Task: estimate the ML-r2SCAN with HSE06's shift result for amorphous Si20La11B7.4Al2.5O34.9N24.3 (remark: a learned potential made the glass; this method failed a lab check).
Answer: predicted Tauc gap 4.61 eV

Q: What does ML-r2SCAN with HSE06's shift give for amorphous (Al0.76B0.17Bi0.07)2O3 (remark: a learned potential made the glass; this method failed a lab check)?
A: The predicted Tauc gap is 4.93 eV.

Q: What does ML-r2SCAN with HSE06's shift give for amorphous Ti15.4Si10.1B9.4O65.1 (remark: a learned potential made the glass; this method failed a lab check)?
A: The predicted Tauc gap is 4.49 eV.

Q: What does ML-r2SCAN with HSE06's shift give for amorphous La69N23Zr8 oxide (remark: a learned potential made the glass; this method failed a lab check)?
A: The predicted Tauc gap is 4.06 eV.

Q: What does ML-r2SCAN with HSE06's shift give for amorphous silicon-antimony-tellurium (14 at.% Si, 29 at.% Sb and 57 at.% Te) (remark: a learned potential made the glass; this method failed a lab check)?
A: The predicted Tauc gap is 0.88 eV.

Task: estimate the ML-r2SCAN with HSE06's shift result for amorphous Te23.6La7.8B3.9O64.7 (remark: a learned potential made the glass; this method failed a lab check).
Answer: predicted Tauc gap 3.76 eV

Q: What does ML-r2SCAN with HSE06's shift give for amorphous Al34.8Hf3.1Zr1.2O60.9 (remark: a learned potential made the glass; this method failed a lab check)?
A: The predicted Tauc gap is 5.84 eV.

Q: What does ML-r2SCAN with HSE06's shift give for amorphous Ta26.3Li5.4O68.4 (remark: a learned potential made the glass; this method failed a lab check)?
A: The predicted Tauc gap is 4.68 eV.

Q: What does ML-r2SCAN with HSE06's shift give for amorphous Li oxynitride with 40% N (remark: a learned potential made the glass; this method failed a lab check)?
A: The predicted Tauc gap is 3.18 eV.

Q: What does ML-r2SCAN with HSE06's shift give for amorphous Al83Hf14La3 oxide (remark: a learned potential made the glass; this method failed a lab check)?
A: The predicted Tauc gap is 6.07 eV.

Q: What does ML-r2SCAN with HSE06's shift give for amorphous La26.4Ti11.3O62.3 (remark: a learned potential made the glass; this method failed a lab check)?
A: The predicted Tauc gap is 4.69 eV.

Q: What does ML-r2SCAN with HSE06's shift give for amorphous indium-tellurium-selenium-sulfur (52 at.% In, 30 at.% Te, 4 at.% Se and 14 at.% S) (remark: a learned potential made the glass; this method failed a lab check)?
A: The predicted Tauc gap is 0.57 eV.

Q: What does ML-r2SCAN with HSE06's shift give for amorphous Si19.5P10.1Li4O66.3 (remark: a learned potential made the glass; this method failed a lab check)?
A: The predicted Tauc gap is 7.62 eV.

Q: What does ML-r2SCAN with HSE06's shift give for amorphous Si57Zr43 oxide (remark: a learned potential made the glass; this method failed a lab check)?
A: The predicted Tauc gap is 5.68 eV.

Q: What does ML-r2SCAN with HSE06's shift give for amorphous Al53Si37Co10 oxide (remark: a learned potential made the glass; this method failed a lab check)?
A: The predicted Tauc gap is 4.80 eV.

Q: What does ML-r2SCAN with HSE06's shift give for amorphous Si20.2K11.5Ti4.8Al3.2O60.4 (remark: a learned potential made the glass; this method failed a lab check)?
A: The predicted Tauc gap is 4.71 eV.

Q: What does ML-r2SCAN with HSE06's shift give for amorphous Si26.8Y13.8O29.7N29.7 (remark: a learned potential made the glass; this method failed a lab check)?
A: The predicted Tauc gap is 4.51 eV.

Task: estimate the ML-r2SCAN with HSE06's shift result for amorphous Ag2S3 (remark: a learned potential made the glass; this method failed a lab check).
Answer: predicted Tauc gap 1.15 eV

Task: estimate the ML-r2SCAN with HSE06's shift result for amorphous Ta72P28 oxynitride with 22% N (remark: a learned potential made the glass; this method failed a lab check).
Answer: predicted Tauc gap 3.77 eV

Task: estimate the ML-r2SCAN with HSE06's shift result for amorphous La30.3Hf5.8Zr1.2Te1.2O61.6 (remark: a learned potential made the glass; this method failed a lab check).
Answer: predicted Tauc gap 4.70 eV

Q: What does ML-r2SCAN with HSE06's shift give for amorphous indium-germanium-selenium-sulfur (10 at.% In, 20 at.% Ge, 21 at.% Se and 49 at.% S) (remark: a learned potential made the glass; this method failed a lab check)?
A: The predicted Tauc gap is 2.10 eV.

Task: estimate the ML-r2SCAN with HSE06's shift result for amorphous Ta27.3Te1.4O71.2 (remark: a learned potential made the glass; this method failed a lab check).
Answer: predicted Tauc gap 4.57 eV

Task: estimate the ML-r2SCAN with HSE06's shift result for amorphous Si20.1B11.2Ca5.9O62.8 (remark: a learned potential made the glass; this method failed a lab check).
Answer: predicted Tauc gap 7.11 eV

Task: estimate the ML-r2SCAN with HSE06's shift result for amorphous Ta17Bi9Zr6.1O68 (remark: a learned potential made the glass; this method failed a lab check).
Answer: predicted Tauc gap 4.25 eV

Task: estimate the ML-r2SCAN with HSE06's shift result for amorphous Te25.3Bi7.6Ti1.7O65.4 (remark: a learned potential made the glass; this method failed a lab check).
Answer: predicted Tauc gap 3.57 eV

Q: What does ML-r2SCAN with HSE06's shift give for amorphous Si30.2Al4.8Hf2.2O43.9N18.8 (remark: a learned potential made the glass; this method failed a lab check)?
A: The predicted Tauc gap is 4.89 eV.

Q: What does ML-r2SCAN with HSE06's shift give for amorphous Ta31.3Zr2O35.3N31.3 (remark: a learned potential made the glass; this method failed a lab check)?
A: The predicted Tauc gap is 3.18 eV.

Task: estimate the ML-r2SCAN with HSE06's shift result for amorphous Si57Al43 oxynitride with 58% N (remark: a learned potential made the glass; this method failed a lab check).
Answer: predicted Tauc gap 4.94 eV

Q: What does ML-r2SCAN with HSE06's shift give for amorphous tungsten-tin-phosphorus-tellurium (59 at.% W, 12 at.% Sn, 8 at.% P and 21 at.% Te) (remark: a learned potential made the glass; this method failed a lab check)?
A: The predicted Tauc gap is 1.96 eV.

Task: estimate the ML-r2SCAN with HSE06's shift result for amorphous Zr30.8Sc3O66.2 (remark: a learned potential made the glass; this method failed a lab check).
Answer: predicted Tauc gap 5.08 eV

Task: estimate the ML-r2SCAN with HSE06's shift result for amorphous Si22.1B16O49.6N12.4 (remark: a learned potential made the glass; this method failed a lab check).
Answer: predicted Tauc gap 5.74 eV

Q: What does ML-r2SCAN with HSE06's shift give for amorphous Ta14.6Nb9Y3Zr3.3O70.1 (remark: a learned potential made the glass; this method failed a lab check)?
A: The predicted Tauc gap is 4.43 eV.